Estimates, from a fitted model

# ML-estimated lattice constant [Å]; ML-estimated bulk modulus [GPa]; ML-estimated hardness [GPa]
P-62m FeLu6As2 = 8.0, 76, 5.0
I4/mmm Ni2TeF2 = 3.92, 66, 2.94
P-3m1 WNa4K2O6 = 8.7, 43.2, 2.36
Fm-3m Cu0.1Ag0.9 = 6.4, 108, 1.61
I4/mmm Co2ZrO2 = 3.82, 180, 8.4
I4_1/a Nd0.9Dy0.1AsO4 = 5.31, 145, 6.0
I4_1md LaAsPd = 4.33, 92, 3.29
I-43d Nd3O4 = 7.4, 137, 6.9
R-3 K6ZnMn3Te10 = 9.8, 18.8, 1.03
Fm-3m Cs2KGaCl6 = 10.7, 17.6, 0.96
Fm-3m PdMnY = 6.6, 89, 3.97
Pm-3m Co0.9Mn3N0.74Ni0.1 = 3.86, 145, 7.2
P-3m1 NiTa2Ca3S9 = 6.07, 54, 3.04
Fm-3 NiCaCs2N6O12 = 10.1, 36.0, 1.93
P4/nmm CuCeSeO = 3.91, 84, 4.26
I4/mmm Zr0.16Ti0.84Si3 = 4.80, 134, 9.3
I4/mmm GdSi2Pd2 = 4.12, 134, 5.3
I4mm LaPb3Au0.97Cu0.03 = 5.48, 60, 1.57
F-43m ScMn4In = 6.6, 102, 6.3
I-43d Mn4Sb3 = 7.4, 46.6, 2.34
I-4 Bi4KF13 = 8.2, 45.7, 1.56
P6_3/mmc Zn4CaLi5F15 = 5.59, 71, 2.61
R-3c RhNdBa3O6 = 9.9, 106, 6.5
P6_3/m Ca5P2.92As0.08O12F = 9.7, 95, 4.83
Fm-3m NdAsPb2O6 = 8.1, 80, 3.98
Fm-3m Ni0.95Zn0.05 = 4.51, 184, 1.49
I4/mcm Sn2Co4Ba = 6.9, 76, 4.36
I4/mcm NiFe4B2P = 5.58, 196, 10.6
P6_322 MnTb3Se6 = 9.6, 64, 2.77
Im-3 Yb3Rh = 8.6, 43.2, 1.10
Fm-3m Ir2SnPt = 5.27, 263, 4.21
I4/m HoNaK2F6 = 8.5, 39.4, 1.30